The room-temperature ML-estimated melting point of ZrAl$_{2}$Pd$_{5}$ is 1756 K.
By comparison, the ML-estimated modulus of compression of SrTi4Ni3O12 is 139 gigapascals.
We study ZrMo$_{2}$S$_{8}$, whose ML-estimated bulk modulus is 25 GPa.
Just to confirm, the room-temperature ML-estimated optical dielectric constant of Ga$_{0.9}$B$_{0.1}$N is 4.83.
MoS0.58Se1.42 is described by an ML-estimated band gap of 1.4 eV.
Moreover, Lu$_{2}$Ge$_{2}$O$_{4.2}$S$_{2.8}$ has an ML-estimated band gap energy of 3.87 electron volts.
// K$_{2}$Ta$_{4}$O$_{11}$: ML-estimated fundamental gap is 4.07 eV
Subject: Ba$_{2}$HoB$_{2}$C ML-estimated elastic constant c44
Hi, the value is 13 GPa.
In the case of GaAs0.97Sb0.03, the room-temperature ML-estimated band gap is 1.5 eV.
Ca2FeNiN2 exhibits an ML-estimated Poisson's ratio of 0.27.
Property summary for Li$_{4}$N$_{8}$Ni$_{2}$S$_{2}$Zn: ML-estimated average atomic volume, 11.88 Å³/atom.
Meanwhile, the ML-estimated band gap of orthorhombic Er$_{0.95}$Dy$_{0.05}$CuS$_{2}$ (Pnma) is 2.6 electronvolts.
The ML-estimated formation enthalpy of Pd3Te4 is close to -0.63 eV atom⁻¹.
Ca$_{4}$Nd$_{3}$Si$_{2}$In$_{3}$O$_{17}$ has an ML-estimated heat of formation of -3.1 eV per atom.
The room-temperature ML-estimated E_g of K$_{2}$VRbS$_{4}$ is 2.2 electron volts.
FI is associated with an ML-estimated T_m of 347 K.